1. Y5AuTe4 (space group P-1): ML-r2SCAN vibrational free energy (600 K) -214 meV/atom
2. Lu3InO4F4 (space group R-3m): ML-r2SCAN vibrational free energy (600 K) -77 meV/atom
3. BiCaIrO6 (space group P-31c): ML-r2SCAN vibrational free energy (600 K) -62 meV/atom
4. La5Sn3Se (space group P63/mcm): ML-r2SCAN vibrational free energy (600 K) -235 meV/atom
5. Mg2TiF8 (space group C2/m): ML-r2SCAN vibrational free energy (600 K) -58 meV/atom
6. Ag2CdGeS4 (space group I-42m): ML-r2SCAN vibrational free energy (600 K) -176 meV/atom
7. Nd5O2SbS4 (space group C2/m): ML-r2SCAN vibrational free energy (600 K) -144 meV/atom
8. SrCaHf2N4 (space group P4mm): ML-r2SCAN vibrational free energy (600 K) -79 meV/atom
9. CdAg6F12 (space group P1): ML-r2SCAN vibrational free energy (600 K) -158 meV/atom
10. Sr4Au3F12 (space group Im-3): ML-r2SCAN vibrational free energy (600 K) -156 meV/atom
11. Pr2SiO4(TiN2) (space group P-1): ML-r2SCAN vibrational free energy (600 K) -35 meV/atom
12. Zr5Zn3N (space group P63/mcm): ML-r2SCAN vibrational free energy (600 K) -149 meV/atom